A fitted model's guesses for materials that may not exist (not simulated directly):

MgCoCa2N (P4/mmm) by ML-r2SCAN -> ε2^inter(2 eV) 11.8
Bi4CdMg4Se11 (Cmc2_1) by ML-r2SCAN -> predicted direct band gap 1.71 eV
rubidium difluoroiodate (Pca2_1) by ML-r2SCAN -> elastic stiffness constant C66 9.1 GPa
HfLaSbO6 (P4_2nm) by ML-r2SCAN+U -> c-axis hole mass mh,c 3.1 m_0
EuScZn (P4/nmm) by ML-r2SCAN -> atomization energy per atom 2.80 eV per atom
interface of Cd0.25Mg0.75Se with Al0.4375Ga0.5625As0.3125Sb0.6875 on a (001) GaSb substrate by ML-HSE06+SOC -> predicted band gap Eg of Al0.4375Ga0.5625As0.3125Sb0.6875 0.98 eV
RuNaCs2Br6 (Fm-3m) by ML-r2SCAN+U+rVV10 -> net magnetic moment μ 0.013 μB/atom
RhMnRbF6 (Imma) by ML-r2SCAN shifted to the HSE06 gap -> refractive-index anisotropy at 589 nm 0.104
C5H5ClCuBr2O3 (C2/c) by ML-r2SCAN+rVV10 -> constant-volume specific heat capacity at 298 K 0.582 J/(g K)
Y3VGa7 (I4/m) by ML-r2SCAN -> width of the photon-energy range with hyperbolic dispersion 0.000 eV
BaTe2O7 (P2_12_12_1), Te-on-Ba antisite defect (Te_Ba) by ML-DD-RSH-CAM (remark: further charges may be stable) -> (1+/0) CTL below the CBM 2.03 eV
Al3Cu3AgGe8Pt9 (P-3m1) by ML-r2SCAN -> highest plasma frequency ωp in any direction 5.38 eV
Ti4BiY3O14 (C2/c) by ML-r2SCAN -> ε_ionic 79
AlRh2LaO6 (C2/c) by ML-r2SCAN+rVV10 shifted to the HSE06 gap -> refractive index at 589 nm 2.46
IrBeAg2Se4 (I-42m), (101) facet by ML-r2SCAN+rVV10 -> scalar surface stress ½ Tr f (positive if tensile) 0.30 N/m
orthorhombic Sb2S3(101)/tetragonal CdZnTe2(100) [zincblende (110)] heterointerface by ML-r2SCAN+rVV10 with HSE06 band edges -> barrier height for electrons going from CdZnTe2 to Sb2S3 -0.71 eV
Ir2YHfLa (I-4m2) by ML-r2SCAN -> predicted band gap in the presence of spin-orbit coupling 0.00 eV
Sr2S3O10 (C2/c), Na at the Sr position (Na_Sr) by ML-r2SCAN, against HSE06's band edges -> depth of the deepest CTL from the closest band edge 1.89 eV
C16H8Br2N6MnO4 (P-1) by ML-r2SCAN+rVV10 -> κL,min 0.764 W/(m K)
trisilicon tetranitride (Fd-3m), evaluated at temperature T = 300 K by ML-r2SCAN -> four-phonon percentage of the total scattering rate of heat-carrying phonons 1.39
GaCaBr5 (Pnma), evaluated at temperature T = 300 K by ML-r2SCAN -> wave-like tunneling share of κL in percent 37.4
Ti2SrO5 (C2) by ML-r2SCAN -> electron effective mass including polaronic renormalisation 2.13 m_0
beryllium monoxide (P6_3mc), (11-20) facet by ML-r2SCAN -> ESS − EV (filled surface states) 0.233 eV
Sn2Na2Se3 (P2_1/c) by ML-r2SCAN -> polaronic hole mass 0.67 m_0
AuCuSr2 (P2_1/m) by ML-r2SCAN -> elastic stiffness constant C12 28 GPa
YB (Pnma) by ML-r2SCAN -> incompressibility K 81 GPa
magnesium titanium trioxide (R-3c) by ML-r2SCAN shifted to the HSE06 gap -> birefringence in the long-wavelength limit 0.043
Sc2MgBaF10 (I4/mmm) by ML-r2SCAN+SOC -> r2SCAN Eg w/ SOC 6.75 eV
Pt9Al4Ta3Sc (C2/m) by ML-r2SCAN -> imaginary part of the dielectric function at 633 nm 21.4
SSnAsIn (Cc) by ML-r2SCAN+rVV10 and r2SCAN -> largest longitudinal component of the piezoelectric stress tensor in any direction 0.48 C/m²
CsCaH3 (R-3m) by ML-r2SCAN+SOC -> conduction-band spin-splitting constant α 0.0000 eV Å
Ir3RhPt4 (Cmmm) by ML-r2SCAN -> predicted band gap in the presence of spin-orbit coupling 0.00 eV